Surrogate-model predictions

Task: estimate the estimated HSE06 result for In replacing a Si atom paired with Ti on the Si site in 4H-SiC in P63mc (remark: shallow levels aren't counted).
Answer: distance of the 0/-1 level below the conduction band 2.81 eV